Mo-site Fe in molybdenum oxide (Mo2O3) in No. 60 was studied in ML-HSE06 (remark: further charges may be stable), where its transition level ε(+/0) measured down from the CBM equals 2.00 eV.